Task: estimate the ML-r²SCAN result for non-crystalline Ge$_{19}$Si$_{55}$Sb$_{19}$Se$_{7}$ (remark: a learned potential made the glass).
Answer: static dielectric constant 18.6

Q: What does ML-r²SCAN give for non-crystalline (TeO$_{2}$)$_{0.86}$(MgO)$_{0.14}$ (remark: a learned potential made the glass)?
A: The static dielectric constant is 20.5.

Task: estimate the ML-r²SCAN result for non-crystalline Ge$_{32}$Te$_{9}$Se$_{59}$ (remark: a learned potential made the glass).
Answer: static dielectric constant 9.6

Q: What does ML-r²SCAN give for non-crystalline 69.7ZnO·27.7SrO·2.6Sc$_{2}$O$_{3}$ (remark: a learned potential made the glass)?
A: The static dielectric constant is 12.9.

Q: What does ML-r²SCAN give for amorphous Zr29Se42Te29 (remark: a learned potential made the glass)?
A: The static dielectric constant is 22.2.

Q: What does ML-r²SCAN give for amorphous Zn95Si5 oxide (remark: a learned potential made the glass)?
A: The static dielectric constant is 11.6.

Task: estimate the ML-r²SCAN result for non-crystalline Ge$_{9}$Sb$_{34}$Se$_{13}$S$_{44}$ (remark: a learned potential made the glass).
Answer: static dielectric constant 17.3

Task: estimate the ML-r²SCAN result for non-crystalline (SiO$_{2}$)$_{0.895}$(Al$_{2}$O$_{3}$)$_{0.083}$(Na$_{2}$O)$_{0.022}$ (remark: a learned potential made the glass).
Answer: static dielectric constant 4.33

Task: estimate the ML-r²SCAN result for non-crystalline Si$_{76}$H$_{24}$ (at.%, density 2.196 g/cm³) (remark: a learned potential made the glass).
Answer: static dielectric constant 13.9

Q: What does ML-r²SCAN give for amorphous Lu12Sb13As32Se43 (remark: a learned potential made the glass)?
A: The static dielectric constant is 18.3.

Task: estimate the ML-r²SCAN result for non-crystalline (Al$_{2}$O$_{3}$)$_{0.66}$(B$_{2}$O$_{3}$)$_{0.34}$ (remark: a learned potential made the glass).
Answer: static dielectric constant 6.79

Task: estimate the ML-r²SCAN result for non-crystalline 55.1ZnO·19.8Ga$_{2}$O$_{3}$·25.1ZrO$_{2}$ (remark: a learned potential made the glass).
Answer: static dielectric constant 14.9

Q: What does ML-r²SCAN give for non-crystalline Si$_{0.51}$K$_{0.25}$P$_{0.24}$O$_{1.52}$N$_{0.15}$ (remark: a learned potential made the glass)?
A: The static dielectric constant is 5.45.

Q: What does ML-r²SCAN give for non-crystalline Ge$_{14}$Te$_{36}$Se$_{18}$S$_{32}$ (remark: a learned potential made the glass)?
A: The static dielectric constant is 14.3.

Task: estimate the ML-r²SCAN result for non-crystalline 61.9TiO$_{2}$·27.6GeO$_{2}$·10.5Ta$_{2}$O$_{5}$ (remark: a learned potential made the glass).
Answer: static dielectric constant 18.2

Task: estimate the ML-r²SCAN result for non-crystalline Hf$_{21}$Ge$_{33}$Si$_{26}$Se$_{20}$ (remark: a learned potential made the glass).
Answer: static dielectric constant 18.8